Bi2Zn(TeO3)4 [P21/c] by ML-r2SCAN shifted to the HSE06 gap -> Δn (long-wavelength limit) 0.063
MnH2I6 [C2/c] by ML-r2SCAN+U+rVV10 shifted to the HSE06 gap -> Δn (long-wavelength limit) 0.62
Fr3H2Br [P312, no. 149] by ML-r2SCAN+rVV10 shifted to the HSE06 gap -> Δn (long-wavelength limit) 0.0070
BeGeS2Cl2 [I-42d, no. 122] by ML-r2SCAN shifted to the HSE06 gap+SOC -> Δn (long-wavelength limit) 0.053
Cs3H2I [P-3m1, no. 164] by ML-r2SCAN+rVV10 shifted to the HSE06 gap -> Δn (long-wavelength limit) 0.0063
C11H17NO3S [P-1, no. 2] by ML-r2SCAN+rVV10 shifted to the HSE06 gap -> Δn (long-wavelength limit) 0.161
As2BrCl5 [Pm, no. 6] by ML-r2SCAN+U shifted to the HSE06 gap -> Δn (long-wavelength limit) 0.175
Na2UTiN4 [P2/m, no. 10] by ML-r2SCAN shifted to the HSE06 gap -> Δn (long-wavelength limit) 0.64